Calculated results with some random noise added

{"compound": "GaAs (gallium arsenide)", "system": "oxygen dopant on an arsenic site next to an arsenic vacancy (OAs–VAs)", "method": "approximate HSE06", "remark": "the host may rearrange around O_As–v_As(0); O_As–v_As(-2) can rearrange into a lower defect; the host may rearrange around O_As–v_As(-2); O_As–v_As can rearrange into a lower defect", "(2−/0) defect level above the top of the valence band [eV]": 1.28}
{"compound": "ZnO (zinc oxide)", "system": "silver dopant on a zinc site (AgZn)", "method": "approximate HSE06", "(−/0) defect level above the top of the valence band [eV]": 1.33}
{"compound": "MgO (magnesium oxide)", "system": "titanium dopant on a magnesium site next to the hydrogen interstitial (Ti_Mg–H_i)", "method": "approximate HSE06", "(+/2+) defect level above the top of the valence band [eV]": 3.48}
{"compound": "m-hafnium oxide", "system": "tungsten dopant on a hafnium site next to a zirconium dopant on a hafnium site (WHf–ZrHf)", "method": "approximate HSE06", "(0/+) defect level above the top of the valence band [eV]": 3.24}
{"compound": "4H-silicon carbide", "space_group": "P63mc, hexagonal", "system": "oxygen dopant on a carbon site next to an oxygen dopant on a carbon site (OC–OC)", "method": "approximate HSE06", "remark": "O_C–O_C(+4) may not be converged", "(2+/4+) defect level above the top of the valence band [eV]": 0.86}
{"compound": "beta-gallium oxide", "space_group": "C2/m, monoclinic", "system": "zinc dopant on a gallium site next to the lithium interstitial (Zn_Ga–Li_i)", "method": "approximate HSE06", "(0/+) defect level above the top of the valence band [eV]": 0.63}
{"compound": "beta-silicon nitride", "system": "nitrogen vacancy next to the hydrogen interstitial (V_N–H_i)", "method": "approximate HSE06", "remark": "the host may rearrange around v_N–H_i(0)", "(2−/0) defect level above the top of the valence band [eV]": 3.75}
{"compound": "zircon-type hafnium silicate", "system": "lanthanum dopant on a hafnium site next to a lanthanum dopant on a hafnium site (LaHf–LaHf)", "method": "approximate HSE06", "(−/0) defect level above the top of the valence band [eV]": 0.57}
{"compound": "alpha-quartz silica", "space_group": "P3221, trigonal", "system": "germanium dopant on a silicon site next to the copper interstitial (Ge_Si–Cu_i)", "method": "approximate HSE06", "remark": "the host may rearrange around Ge_Si–Cu_i(-1)", "(−/+) defect level above the top of the valence band [eV]": 5.05}
{"compound": "A-type lanthanum oxide", "system": "germanium dopant on a lanthanum site next to an oxygen vacancy (GeLa–VO)", "method": "approximate HSE06", "(+/3+) defect level above the top of the valence band [eV]": 3.08}
{"compound": "ordered Hf0.5Zr0.5O2", "space_group": "Pc, monoclinic", "system": "magnesium dopant on a hafnium site next to a silicon dopant on a hafnium site (MgHf–SiHf), modeled as an ordered alloy", "method": "approximate HSE06", "remark": "the host may rearrange around Mg_Hf–Si_Hf(+1); a lower state of Mg_Hf–Si_Hf(+1) may be missing; the host may rearrange around Mg_Hf–Si_Hf(0)", "(0/+) defect level above the top of the valence band [eV]": 0.68}
{"compound": "zinc-blende InP", "space_group": "F-43m", "system": "In vacancy", "method": "approximate HSE06", "remark": "v_In can rearrange into a lower defect", "(3−/2−) defect level above the top of the valence band [eV]": 1.03}
{"compound": "zinc blende Si0.5Ge0.5", "system": "tin dopant on a germanium site next to a germanium vacancy (SnGe–VGe), modeled as an ordered alloy", "method": "approximate HSE06", "remark": "Sn_Ge–v_Ge(-1) can rearrange into a lower defect; Sn_Ge–v_Ge(-2) can rearrange into a lower defect", "(2−/−) defect level above the top of the valence band [eV]": 1.16}
{"compound": "baddeleyite (zirconia)", "system": "chlorine dopant on an oxygen site next to a niobium dopant on a zirconium site (ClO–NbZr)", "method": "approximate HSE06", "(2−/−) defect level above the top of the valence band [eV]": 5.41}
{"compound": "c-indium oxide", "system": "magnesium dopant on an indium site next to an indium vacancy (MgIn–VIn)", "method": "approximate HSE06", "(3−/−) defect level above the top of the valence band [eV]": 2.2}
{"compound": "c-boron nitride", "system": "carbon dopant on a boron site next to a boron vacancy (CB–VB)", "method": "approximate HSE06", "(0/+) defect level above the top of the valence band [eV]": 1.08}
{"compound": "AlN (aluminum nitride)", "system": "beryllium dopant on an aluminum site next to a scandium dopant on an aluminum site (BeAl–ScAl)", "method": "approximate HSE06", "(−/0) defect level above the top of the valence band [eV]": 0.47}
{"compound": "alpha-alumina", "system": "carbon dopant on an oxygen site next to an oxygen vacancy (CO–VO)", "method": "approximate HSE06", "remark": "the host may rearrange around C_O–v_O(-2)", "(2−/−) defect level above the top of the valence band [eV]": 5.34}
{"compound": "cubic diamond (carbon)", "system": "beryllium on a lattice site next to germanium on a lattice site (BeC–GeC)", "method": "approximate HSE06", "(−/0) defect level above the top of the valence band [eV]": 3.61}
{"compound": "2H-MoS2", "space_group": "P63/mmc", "system": "C on S's site", "method": "approximate HSE06", "(2−/−) defect level above the top of the valence band [eV]": 1.63}